At the ML-r²SCAN level, Sr6TaV2As3N6 in P3c1 shows a static dielectric constant ε0 of 14.1.
At the ML-r²SCAN level, Zn3O4 in P42/mbc shows a static dielectric constant ε0 of 10.6.
According to ML-r²SCAN+U and HSE06, FeMgAgF₆ in No. 148 has a static dielectric constant ε0 of 6.25.
At the ML-r²SCAN level, Ta₂ZnO₆ in No. 60 shows a static dielectric constant ε0 of 37.1.
At the ML-r²SCAN level, Nd(HCO₂)₃ in No. 2 shows a static dielectric constant ε0 of 6.42.
At the ML-r²SCAN level, SnBrH in P212121 shows a static dielectric constant ε0 of 16.4.
According to ML-r²SCAN and r²SCAN+rVV10, AgLiSiS₃ in No. 9 has a static dielectric constant ε0 of 8.0.
At the ML-r²SCAN and r²SCAN+rVV10 level, BiSbSe3 in R3m shows a static dielectric constant ε0 of 97.
At the ML-r²SCAN level, GeC in No. 186 shows a static dielectric constant ε0 of 10.7.
At the ML-r²SCAN+U and HSE06 level, Fe₃LaBaO₇ in No. 35 shows a static dielectric constant ε0 of 16.1.
According to ML-r²SCAN and HSE06, ZrFeS₄ in No. 14 has a static dielectric constant ε0 of 23.6.
At the ML-r²SCAN and HSE06 level, TiMnN₂ in No. 33 shows a static dielectric constant ε0 of 14.6.
According to ML-r²SCAN+U and HSE06, Na₃ZnCO₇P in No. 11 has a static dielectric constant ε0 of 6.6.
According to ML-r²SCAN and r²SCAN+rVV10, CaSr₂Te₃ in No. 164 has a static dielectric constant ε0 of 10.6.
At the ML-r²SCAN and r²SCAN+rVV10 level, ErRbTe₂ in No. 166 shows a static dielectric constant ε0 of 11.3.
According to ML-r²SCAN and r²SCAN+rVV10, MnLiP in No. 129 has a static dielectric constant ε0 of 13.6.
At the ML-r²SCAN+U, with HSE06's ε∞ level, Ni₄MoO₈ in No. 148 shows a static dielectric constant ε0 of 15.9.
At the ML-r²SCAN+U and HSE06 level, V₅Ba₅O₁₄ in No. 33 shows a static dielectric constant ε0 of 18.0.
At the ML-r²SCAN level, MnMgLi₃N₃ in No. 148 shows a static dielectric constant ε0 of 13.4.
According to ML-r²SCAN, Rh₃LiRb₂F₁₂ in No. 2 has a static dielectric constant ε0 of 6.52.
At the ML-r²SCAN and r²SCAN+rVV10 level, Bi₂Sr₂Ra₂S in No. 139 shows a static dielectric constant ε0 of 26.5.
According to ML-r²SCAN and HSE06, SrSnTeO6 in P312 has a static dielectric constant ε0 of 8.6.
At the ML-r²SCAN level, Ga₄GeSb₂Se in No. 121 shows a static dielectric constant ε0 of 17.4.
According to ML-r²SCAN and r²SCAN+rVV10, DyCsS₂ in No. 166 has a static dielectric constant ε0 of 11.7.